Surrogate-model predictions

- Tl(0001) on Ga2O3(0001) (corundum structure): ML-predicted r2SCAN+rVV10 (remark: this method failed a lab check: a work of adhesion's change between two substrates) W_sep 0.84 J/m2
- I4/mmm SnF4(001) on Pnma Sb2Se3(100): ML-predicted r2SCAN+rVV10 W_sep 0.21 J/m2